Machine-learning estimates, not calculations

ML-r2SCAN+rVV10 predicts that the TiSi2(001) (Cmcm)/KAlF4(001) (P4/mbm) interface (remark: this method failed a lab check: work of separation) has a work of separation of 0.16 J/m^2.
ML-r2SCAN+rVV10 gives R-3m B6O(01-12) on Pna21 CdP2(010) a work of separation of 1.65 J/m^2.
ML-r2SCAN+rVV10 predicts that the Ce(111)/layered boron nitride-type BN(0001) interface (remark: this method failed its lab check) has a work of separation of 0.33 J/m^2.
ML-r2SCAN+rVV10 gives P41212 SiO2(001) on C2/c BiVO4(010) a work of separation of 2.25 J/m^2.
ML-r2SCAN+rVV10 predicts that the Ni3P(110) (I-4)/YNi2(110) (Fd-3m) interface has a work of separation of 3.5 J/m^2.
ML-r2SCAN+rVV10 predicts that the NbC(100) (Fm-3m)/V5Si3(110) (I4/mcm) interface has a work of separation of 3.94 J/m^2.
ML-r2SCAN+rVV10 gives the LuMg(110) (Pm-3m)/Cu(111) (Fm-3m) interface a work of separation of 3.04 J/m^2.
ML-r2SCAN+rVV10 predicts that the TiC(100) (Fm-3m)/NaCl(100) (Fm-3m) interface (remark: this method failed a lab check: work of separation) has a work of separation of 0.3 J/m^2.
ML-r2SCAN+rVV10 gives Pnma Cr3C(010) on Pm-3m HoHg(111) a work of separation of 3.68 J/m^2.
ML-r2SCAN+rVV10 predicts that the PrCd(110) (Pm-3m)/MoO2(100) (P21/c) interface has a work of separation of 2.28 J/m^2.
ML-r2SCAN+rVV10 gives the AgAlSe2(101) (I-42d)/CuI(110) (F-43m) interface a work of separation of 0.22 J/m^2.
ML-r2SCAN+rVV10 predicts that P63/mmc Re(10-11) on R-3m Al4C3(0001) (remark: this method failed a lab check: work of separation) has a work of separation of 2.51 J/m^2.